Compound	Functional	Metal–substrate distance [Å]
titanium nitride (001) on top of La-terminated X1 oxyorthosilicate-type lanthanum oxyorthosilicate (010)	ML-r²SCAN+rVV10	2.07
CuZn(110) on MoO2(−101) (tugarinovite structure)	ML-r²SCAN+rVV10	1.69
copper(111) on top of rock salt-type potassium bromide (001)	ML-r²SCAN+rVV10	2.92
indium(101) on top of scheelite-type YLF(112)	ML-r²SCAN+rVV10	2.59